1. WBO$_{x}$N$_{y}$ glass (W:B = 66:34, O:N = 27:73): ML-r2SCAN with HSE06's shift (remark: a learned potential made the glass; this method failed a lab check) estimated Tauc bandgap E$_{g}$ 2.8 eV
2. Cd$_{3}$In$_{3}$Sb$_{2}$PS$_{3}$(20$\bar{1}$) slab [P2$_{1}$, monoclinic]: ML-r2SCAN+rVV10 ionization energy 5.3 eV